# ML estimates (not first-principles results)

We ran ML-DFT-r2SCAN on the (110) monoclinic La$_{2}$CeN$_{3}$ surface [C2/c] and found that its surface energy is 1.0 J/m2.
We ran ML-r2SCAN+rVV10 on the (001) orthorhombic La$_{2}$ThHfO$_{7}$ surface [Cmcm] and found that its ionization energy is 5.2 eV.
When Ca$_{2}$GeO$_{4}$ (010) contacted by LiGa (110) is calculated with ML-r2SCAN+rVV10 with HSE06 band edges (remark: this method failed a lab check), the electron barrier is 1.0 eV.
When amorphous Ta71B15La14 oxide is calculated with ML-DFT-r2SCAN (remark: a learned potential made the glass), the static dielectric constant is 17.
When the (30-31) hexagonal Ba$_{3}$Zn$_{7}$Au$_{8}$ surface [P-62m] is calculated with ML-DFT-r2SCAN, the surface energy is 0.8 J/m2.
We ran ML-r2SCAN+rVV10 on the (010) monoclinic Ba$_{7}$CeZnS$_{12}$ surface [P2$_{1}$/c] and found that its ionization energy is 4.0 eV.
We ran ML-r2SCAN+rVV10 on triclinic AgCd$_{2}$InS$_{4}$ [P1] and found that its mean electron effective mass is 0.17 m_e.
When Al on Sn's site in Mg2Sn2As3P [C2] is calculated with ML-r2SCAN+rVV10 with HSE06 band edges (remark: further charges may be stable), the transition level above valence band (0/-1) is 0.0 eV.
We ran ML-r2SCAN with HSE06 band edges on VB2 on GaN(10-10) (remark: this method failed a lab check) and found that its electron barrier is 0.8 eV.
When tetragonal Ti$_{3}$RePt [I4mm] is calculated with ML-DFT-r2SCAN, the shear modulus is 90 GPa.
When La vacancy hopping in monoclinic LaSnP$_{3}$ [P2$_{1}$/c] (ion charge: 3, path: the easiest) is calculated with ML-r2SCAN on a learned potential's paths, the migration barrier is 1.6 eV.
We ran ML-r2SCAN+rVV10 on Fddd SrN6(001) on Fm-3m Au(110) (remark: this method failed a lab check) and found that its work of separation is 0.7 J/m².